Estimates, from a fitted model

ML-estimated C44 [GPa]
Ni₅₄Mn₂₃Sn₂₃ | 87
Fe0.75S0.25Au | 37.4
CsPd | 6.3
TiO₀.₀₄₅₅C₀.₈₆₄₅ | 179
CaAgF3 | 21.7
Ga₀.₈Fe₁.₂O₃ | 83
P₁₁.₁W₁.₉ | 40.9
Ge₉F₂₆ | 14.5
Y₀.₀₃Hf₀.₉₇ | 55
Ti₃N₄ (P6₃/m, hexagonal) | 140
HoSiNi₂Mo₂ | 80
Cs₂PdBr₂.₇Cl₁.₃ | 4.77
NiTlCl3 | 9.1
K₂CdF₄ (I4/mmm, tetragonal) | 12.4
Sm₃.₇₁Pd₀.₉₃Sn₁.₂₉ | 29.0
Ni1.52Cd0.48GeO4 | 71
Mo₃Sb₆.₉₅Sn₀.₀₅ | 68
Tb₂S₇Ru₂ | 53
Re₀.₀₈₄Ir₀.₇₅₆Os₀.₁Ru₀.₀₆ | 228
ZnBrF | 11.5
Li₀.₀₅Na₀.₉₅LuO₂ | 53
CAu₃ | 21.4
CoC2 | 114
PbZn₀.₂₈Ta₀.₇₂O₃ | 62